Estimates only: a machine-learned model predicted what each named method would give, and no value below is a calculation or measurement. Some random noise has been added.

Applied to the W (110)/TaN-ended Ta₂N (101̄1) interface after the addition of carbon at a dose of 7.8e14 cm^-2 (remark: this method has passed no lab check, and failed one on pairs that react), ML-estimated r2SCAN+rVV10 gives the work of separation after relaxation as 3.7 J m⁻².
Question: For Ni (001) on LiGaO₂ (010) with boron at a dose of 1.1e15 cm^-2 where the two meet (remark: not checked against measurements), what is the separation energy per unit area (after relaxation, impurity kept on the side that minimizes the energy) in ML-estimated r²SCAN? Answer: 2.6 J m⁻².
For a film of Al (001) on corundum-type Al₂O₃ (0001) with an amount of phosphorus equivalent to 0.58 ML at the interface (remark: not checked against measurements), ML-estimated r²SCAN gives the work of separation (relaxed, with the impurity staying on whichever surface gives the lower energy) as 0.9 J m⁻².
[ML-estimated HSE06] The total binding energy for the vacancy-centred Be4V cluster in diamond cubic Si (remark: all defects neutral) is 6.0 eV.
Note that the ML-estimated r²SCAN relaxed interfacial work of separation for the K (110)/Ta₂C (011̄1) interface after the addition of a sheet density of 1.2e15 nitrogen atoms per cm² (remark: not checked against measurements) is 1.8 J m⁻².
Method: ML-estimated HSE06; property: association energy (isolated defects minus complex) for neutral defects; structure: a substitutional Nb atom complexed with a Na interstitial in diamond-cubic Ge; value: 1.05 eV.
For the defect-pair binding energy (all species neutral, positive for attraction) for a complex of silver substituting for Mo and a single zirconium atom replacing Mo at nearest-neighbour separation in MoS₂ monolayer, the ML-estimated HSE06 value is about 1.0 eV.
Method: ML-estimated r²SCAN; property: relaxed interfacial work of separation; structure: Sc₂O₃ (110) coated with Ba (110), with boron at an areal density of 9.5 nm^-2 at the boundary (remark: not checked against measurements); value: 0.9 J m⁻².
ML-estimated r²SCAN | selenium on the Si sublattice located at the Si (001)/ScPd₂Ga boundary (remark: an idealized interface) | segregation energy per atom (most stable interface position minus a position inside the semiconductor) | -1.54 eV
The table lists the ML-estimated r2SCAN+rVV10 work of separation (relaxed, with the impurity staying on whichever surface gives the lower energy) for HfN (001) coated with Sn (100), with 7.1 hydrogen atoms per square nanometre at the boundary (remark: this method has passed no lab check, and failed one on pairs that react) as 1.5 J m⁻².
Using ML-estimated r²SCAN, we find that the segregation energy (best interface site versus semiconductor bulk, negative values favour pile-up) for substitutional phosphorus on the Ge site at the junction of Pt (fcc) and Ge (110) (remark: an idealized interface) is -1.08 eV.
ML-estimated HSE06 | a complex of chromium substituting for gallium and interstitial boron in gallium(III) antimonide-I | binding energy of the complex (positive = bound) for neutral pair from neutral constituents | 2.2 eV
In this work, the binding energy (positive if they attract) (between neutral defects) for a vacancy of Zn next to interstitial C in ZnTe (F-43m) at the ML-estimated HSE06 level is about 2.2 eV.
With the ML-estimated r²SCAN functional, the interface segregation energy (lowest-energy interface site minus semiconductor bulk site) for niobium at an interstitial site where NiSi₂ (fluorite type) meets Ge (110) (remark: an idealized interface) works out to -4.0 eV.
If you need the segregation energy (energy change on moving the dopant from inside the semiconductor to its most stable interface site) for the Hf₃Ge₂/Si (001) interface with an extra iron atom between lattice sites (remark: an idealized interface), ML-estimated r²SCAN gives -2.6 eV.
